formula  symmetry  method  result
W₃O₄S₂  P6̄m2  ML-r2SCAN+rVV10 and r2SCAN  hole polaron binding energy 4.2 meV
Bi3Pt4  Immm  ML-r2SCAN meta-GGA  transverse acoustic velocity 1.22 km s⁻¹
Ti₄ScO₄  I4/m  ML-r2SCAN meta-GGA  average sound velocity 5.21 km s⁻¹
Mg3PdGa2  P4/mmm  ML-r2SCAN meta-GGA  E 59 GPa